| formula | symmetry | system | theory | result |
|---|---|---|---|---|
| Na4BAl2Si3O12Br | Cc | - | ML-r2SCAN | mean lattice thermal conductivity with one isotope of each element at 300 K by the Boltzmann equation in r2SCAN 2.83 W/(m K) |
| GdZnAsO | P4/nmm | - | ML-r2SCAN | mean lattice thermal conductivity with one isotope of each element at 300 K by the Boltzmann equation in r2SCAN 5.9 W/(m K) |
| Li2CoTe2O9 | P-1 | at 300 K | ML-r2SCAN | isotopically pure lattice thermal conductivity 9.0 W/(m K) |
| Gd2Nb3CF11 | P-3m1 | at 300 K | ML-r2SCAN | isotopically pure lattice thermal conductivity 2.98 W/(m K) |
| ZnAlAsSe | Cc | temperature: 300 | ML-r²SCAN+rVV10 | mean lattice thermal conductivity with one isotope of each element at 300 K by the Boltzmann equation in r2SCAN 14.7 W/(m K) |
| Al10Si2O19 | Cmc21 | at 300 K | ML-r2SCAN | isotopically pure lattice thermal conductivity 12.3 W/(m K) |
| Cd4ZnTe5 | R3m | - | ML-r2SCAN | mean lattice thermal conductivity with one isotope of each element at 300 K by the Boltzmann equation in r2SCAN 3.9 W/(m K) |
| K3Rb4Na3In2I12 | Cc | at 300 K | ML-r²SCAN+rVV10 | isotopically pure lattice thermal conductivity 0.259 W/(m K) |
| SrCr(PO4)2 | C2/m | at 300 K | ML-r²SCAN+U | isotopically pure lattice thermal conductivity 3.4 W/(m K) |
| Cs3ScS3 | C2/m | - | ML-r²SCAN+rVV10 | mean lattice thermal conductivity with one isotope of each element at 300 K by the Boltzmann equation in r2SCAN 0.52 W/(m K) |
| Be10Ge3Te16 | P-43n | at 300 K | ML-r²SCAN+rVV10 | isotopically pure lattice thermal conductivity 10.0 W/(m K) |
| MgBe2Se3 | Cc | - | ML-r²SCAN+rVV10 | mean lattice thermal conductivity with one isotope of each element at 300 K by the Boltzmann equation in r2SCAN 22.2 W/(m K) |
| Ca7PbAu16O16 | I41/amd | temperature: 300 | ML-r2SCAN | mean lattice thermal conductivity with one isotope of each element at 300 K by the Boltzmann equation in r2SCAN 1.33 W/(m K) |
| BaSe | Fm-3m | temperature: 300 | ML-r²SCAN+rVV10 | mean lattice thermal conductivity with one isotope of each element at 300 K by the Boltzmann equation in r2SCAN 10.4 W/(m K) |
| CsIn4AlSe8 | P-42m | at 300 K | ML-r²SCAN+rVV10 | isotopically pure lattice thermal conductivity 1.10 W/(m K) |
| Te12Mo8SeS3 | P21/c | at 300 K | ML-r²SCAN+rVV10 | isotopically pure lattice thermal conductivity 12.6 W/(m K) |